Machine-learning estimates, not calculations

| formula | method | remark | W_sep [J/m2] |
|---|---|---|---|
| P4/mmm NbRu(101) on I-42d AgAlTe2(110) | surrogate r2SCAN+rVV10 | this method failed a lab check: work of separation | 2.09 |
| Pm-3m YPt3(100) on I4/mcm Fe2B(101) | surrogate r2SCAN+rVV10 | - | 4.04 |
| Sr2TiO4(001)/Si(110) | surrogate r2SCAN+rVV10 | - | 1.28 |
| CuAl2(110)/CrB(021) | surrogate r2SCAN+rVV10 | - | 4.65 |
| PtCoO2(0001)/FePt(100) | surrogate r2SCAN+rVV10 | - | 5.28 |
| Fe(110)/TbHg(100) | surrogate r2SCAN+rVV10 | - | 3.33 |
| Pm-3m Ti3AlC(100) on Fm-3m Ag(110) | surrogate r2SCAN+rVV10 | - | 2.45 |
| Pd(110)/TiSi2(010) (Cmcm) | surrogate r2SCAN+rVV10 | - | 4.36 |
| NiAl(110)/MoO3(100) | surrogate r2SCAN+rVV10 | this method failed a lab check: a work of adhesion's change between two substrates | 1.33 |
| Pm-3n Mo3Si(110) on P41212 SiO2(100) | surrogate r2SCAN+rVV10 | this method failed a lab check: work of separation | 3.1 |
| Zr5Ge3(10-10)/YB2(11-20) | surrogate r2SCAN+rVV10 | - | 3.27 |
| C2/m TiO(201) on P4/nmm SrHCl(001) | surrogate r2SCAN+rVV10 | this method failed a lab check: work of separation | 0.46 |
| Im-3m W(111) on Pm-3m TaIr3(100) | surrogate r2SCAN+rVV10 | - | 5.44 |
| TaSe3(10-1)/SrSn2As2(0001) | surrogate r2SCAN+rVV10 | - | 0.28 |
| Ni3Sn4(001)/TaNi2(001) | surrogate r2SCAN+rVV10 | - | 3.17 |
| Pm-3m SrMg(110) on Pnma SrSnO3(001) | surrogate r2SCAN+rVV10 | this method failed a lab check: work of separation | 2.68 |